{"compound": "GeAsS (012) surface", "space_group": "P-1, No. 2", "method": "ML-r2SCAN+rVV10", "ionization potential (IP) [eV]": 5.50}
{"compound": "Al9Zn2Sb4AsP6", "space_group": "Pmn21", "system": "(010) surface", "method": "ML-r2SCAN+rVV10", "ionization potential (IP) [eV]": 5.14}
{"compound": "CaBeTi2O6", "space_group": "Pmc21", "system": "(010) surface", "method": "ML-DFT-r2SCAN", "ionization potential (IP) [eV]": 7.00}
{"compound": "olivine Fe2SiS4 (100) surface", "method": "ML-DFT-r2SCAN", "ionization potential (IP) [eV]": 5.15}
{"compound": "SrScO4B (001) surface", "space_group": "Pnma, No. 62", "method": "ML-DFT-r2SCAN", "ionization potential (IP) [eV]": 5.58}
{"compound": "Ga2(CN2)3", "space_group": "R-3c", "system": "(10-14) surface", "method": "ML-DFT-r2SCAN", "ionization potential (IP) [eV]": 6.58}
{"compound": "TlHfO5Nb (210) surface", "space_group": "Pna2_1, No. 33", "method": "ML-DFT-r2SCAN", "ionization potential (IP) [eV]": 6.34}
{"compound": "Sc2Mg2Te5 (2-1-12) surface", "space_group": "P-31m, No. 162", "method": "ML-DFT-r2SCAN", "ionization potential (IP) [eV]": 5.31}
{"compound": "RhPtCa2O6 (001) surface", "space_group": "C2/m, No. 12", "method": "ML-DFT-r2SCAN", "ionization potential (IP) [eV]": 4.60}
{"compound": "Ga3SiBC4 (11-20) surface", "space_group": "R3m, No. 160", "method": "ML-DFT-r2SCAN", "ionization potential (IP) [eV]": 4.84}
{"compound": "Ba2GeO3 (100) surface", "space_group": "Cmc2_1, No. 36", "method": "ML-DFT-r2SCAN", "ionization potential (IP) [eV]": 2.82}
{"compound": "Mg3As2 (01-12) surface", "space_group": "R-3c, No. 167", "method": "ML-r2SCAN+rVV10", "ionization potential (IP) [eV]": 4.77}
{"compound": "AuInTeS", "space_group": "Cc", "system": "(010) surface", "method": "ML-r2SCAN+rVV10", "ionization potential (IP) [eV]": 5.81}
{"compound": "Bi4Ba3Cs2 (201) surface", "space_group": "Pnma, No. 62", "method": "ML-r2SCAN+rVV10", "ionization potential (IP) [eV]": 2.64}
{"compound": "TiRhLiO4 (110) surface", "space_group": "Imma, No. 74", "method": "ML-DFT-r2SCAN", "ionization potential (IP) [eV]": 4.93}
{"compound": "AgGaGeO4", "space_group": "R3c", "system": "(11-20) surface", "method": "ML-DFT-r2SCAN", "ionization potential (IP) [eV]": 6.70}
{"compound": "Na3MgHP2O8", "space_group": "P-1", "system": "(110) surface", "method": "ML-r2SCAN+rVV10", "ionization potential (IP) [eV]": 5.84}
{"compound": "RhF2", "space_group": "P21/c", "system": "(011) surface", "method": "ML-DFT-r2SCAN", "ionization potential (IP) [eV]": 6.21}
{"compound": "Hf2Ba3O7 (001) surface", "space_group": "I4/mmm, No. 139", "method": "ML-DFT-r2SCAN", "ionization potential (IP) [eV]": 3.87}
{"compound": "ScSi3N5", "space_group": "I222", "system": "(011) surface", "method": "ML-DFT-r2SCAN", "ionization potential (IP) [eV]": 5.50}
{"compound": "MoHfNa2O6 (0001) surface", "space_group": "P-31c, No. 163", "method": "ML-DFT-r2SCAN", "ionization potential (IP) [eV]": 5.77}
{"compound": "Na4RhO4", "space_group": "P-421c", "system": "(101) surface", "method": "ML-DFT-r2SCAN", "ionization potential (IP) [eV]": 3.20}
{"compound": "Al2CaS4 (40-1) surface", "space_group": "C2/m, No. 12", "method": "ML-r2SCAN+rVV10", "ionization potential (IP) [eV]": 6.21}
{"compound": "SiHg7S7O23 (0001) surface", "space_group": "P-3m1, No. 164", "method": "ML-r2SCAN+rVV10", "ionization potential (IP) [eV]": 6.72}